Neural-network predictions for known or invented materials:

Task: estimate the ML model of a learned potential result for amorphous Si0.51Y0.24Sc0.18Sr0.07O1.72.
Answer: density 3.45 g/cm³

Task: estimate the ML model of a learned potential result for amorphous Te0.54Ga0.26Se0.16Sb0.04.
Answer: density 5.25 g/cm³

Task: estimate the ML model of a learned potential result for amorphous Sb82Al18 oxynitride with 11% N.
Answer: density 4.71 g/cm³

Task: estimate the ML model of a learned potential result for a-Si0.45Sc0.31Y0.24Ox.
Answer: density 3.50 g/cm³